| compound | symmetry | system | method | ionization energy [eV] |
|---|---|---|---|---|
| rhombohedral Ba$_2$La$_2$MgW$_2$O$_{12}$ | R$\bar{3}$ | (0001) surface, from the bulk band edges | ML-r²SCAN | 4.9 |
| triclinic C$_7$H$_{14}$N$_2$O$_4$ | P$\bar{1}$ | (001) surface, from the bulk band edges | ML-r²SCAN | 5.9 |
| monoclinic magnesium tungstate | P2/c | (101) surface, from the bulk band edges | ML-HSE | 7.9 |
| hexagonal Be$_3$AlN$_3$ | P6$_3$/mmc | (20$\bar{2}$1) surface, from the bulk band edges | ML-HSE | 5.9 |
| orthorhombic SCaO$_4$ | Cmcm | (021) surface, from the bulk band edges | ML-r²SCAN | 7.6 |
| triclinic BiFeO$_4$ | P$\bar{1}$ | (010) surface, from the bulk band edges | ML-r²SCAN | 7.0 |
| GaAsS3 | Cmc21 | (010) surface, from the bulk band edges | ML-r²SCAN+rVV10 | 5.9 |
| triclinic SrTa$_2$O$_8$·H$_2$O | P$\bar{1}$ | (012) surface, from the bulk band edges | ML-HSE | 8.0 |
| orthorhombic Na$_2$SiSeS$_2$ | Cmc2$_1$ | (100) surface, from the bulk band edges | ML-HSE | 5.5 |
| monoclinic magnesium metagermanate | P2$_1$/m | (001) surface, from the bulk band edges | ML-HSE | 8.7 |
| Ba3MgSi2 | Ibam | (130) surface, from the bulk band edges | ML-HSE | 2.2 |
| SrAs2O5 | Pmmn | (011) surface, from the bulk band edges | ML-HSE | 7.0 |